Estimated by a model fitted to DFT

According to surrogate r2SCAN+rVV10, a film of cubic HfC(100) on tetragonal TeO2(101) (remark: this method failed a lab check: work of separation) has a W_sep of 1.58 J m-2.

At the surrogate r2SCAN+rVV10 level, I-42d AgInTe2(110) on Fm-3m CsH(110) shows a W_sep of 0.92 J m-2.